Source of all values: a machine-learned model estimating the named method's output, not calculations or measurements. Some random noise has been added.

As for a single Si atom replacing Mo next to the Mo vacancy in monolayer MoSe2, the pair binding strength (energy by which the neutral pair lies below its separate neutral constituents) with ML-estimated HSE06 comes out at 1.2 eV.
With the ML-estimated HSE06 functional, the binding energy (separated minus paired, all defects neutral) for Fe on the Si sublattice in the first coordination shell of an extra B atom between lattice sites in SiGe (F-43m) works out to 3.40 eV.
Using ML-estimated r2SCAN, we find that the relaxed work of separation (cost per unit area of detaching the film, with the impurity on the more favourable face) for the Co(0001)/TiN(110) (rock salt structure) junction incorporating a sheet density of 4.8e14 B atoms per cm² (remark: not checked against measurements) is 4.2 J/m2.
Question: For the Au(111)/zircon-type YVO4(100) interface with an amount of C equivalent to 0.67 ML (remark: not checked against measurements), what is the work of separation (relaxed, with the impurity staying on whichever surface gives the lower energy) in ML-estimated r2SCAN? Answer: 0.13 J/m².
If you need the pair binding energy for a single Na interstitial paired with one B atom in an interstitial position at nearest-neighbour distance in Al2O3 (C2/m) (remark: all defects neutral), ML-estimated HSE06 gives 0.99 eV.
This section concerns a single B2As2V defect in Si, whose cluster binding energy (isolated neutral vacancy and dopants minus the neutral cluster) in ML-estimated HSE06 is 4.8 eV.
Modelling the Ru interstitial at the interface of amorphous Si0.7Ge0.3O2 on Si(001) (remark: an idealized interface; a learned potential made the glass) with ML-estimated r2SCAN, one finds that the segregation energy per atom (most stable interface position minus a position inside the semiconductor) is about -0.21 eV.
